O16 Sr2 Ti7 (space group P42/mnm), strontium vacancy hopping, ion charge: 2, path: the easiest by ML-r2SCAN on a learned potential's paths -> migration barrier 2.1 eV
Cd2 Ga11 Hg2 (space group P-1), gallium vacancy hopping, path: the easiest by ML-r2SCAN on a learned potential's paths -> migration barrier 0.3 eV
Cs1 Ge2 La5 Te4 (space group P-3m1), lanthanum vacancy hopping, ion charge: 2, path: the easiest by ML-r2SCAN on a learned potential's paths -> migration barrier 1.8 eV
Mg1 Pb4 S4 Se1 (space group C2/m), magnesium vacancy hopping, ion charge: 1, path: the easiest by ML-r2SCAN+rVV10 on a learned potential's paths -> migration barrier 1.7 eV
Fe2 S4 V1 (space group Cm), iron vacancy hopping, ion charge: 2, path: the easiest by ML-r2SCAN on a learned potential's paths -> migration barrier 0.8 eV
B2 Hf1 (space group P6/mmm), boron vacancy hopping, path: the easiest by ML-r2SCAN on a learned potential's paths -> migration barrier 2.0 eV
Cd1 Ga4 O7 (space group C2/c), cadmium vacancy hopping, ion charge: 2, path: the easiest by ML-HSE06 on a learned potential's paths -> migration barrier 2.5 eV
Al1 Cu1 Pd3 (space group Cmcm), Al_i migration, path: the easiest by ML-r2SCAN on a learned potential's paths -> migration barrier 0.9 eV
ZrIrPt2 (space group P4/mmm), Zr migration by the vacancy mechanism, path: the easiest by ML-r2SCAN on a learned potential's paths -> migration barrier 3.1 eV
Ra1 Se1 (space group Fm-3m), Ra_i migration, ion charge: 2, path: the easiest by ML-HSE06 on a learned potential's paths -> migration barrier 0.7 eV
Y2Ti (space group Pnma), Y migration by the vacancy mechanism, path: the easiest by ML-r2SCAN on a learned potential's paths -> migration barrier 0.5 eV
Pt1 S2 Zn1 (space group P42/mmc), zinc vacancy hopping, ion charge: 3, path: the easiest by ML-r2SCAN on a learned potential's paths -> migration barrier 1.1 eV
Bi1 O4 V1 (space group I41/a), bismuth vacancy hopping, ion charge: 3, path: the easiest by ML-r2SCAN on a learned potential's paths -> migration barrier 2.6 eV
As1 Ga1 Si1 (space group P42/mnm), gallium vacancy hopping, ion charge: 3, path: the easiest by ML-r2SCAN+rVV10 on a learned potential's paths -> migration barrier 1.4 eV
Ba5 F1 Sb3 (space group I4/mcm), fluorine vacancy hopping, ion charge: -1, path: the easiest by ML-HSE06 on a learned potential's paths -> migration barrier 2.0 eV
In7 P8 Sb1 (space group F-43m), Sb_i migration, ion charge: 3, path: the easiest by ML-HSE06 on a learned potential's paths -> migration barrier 0.7 eV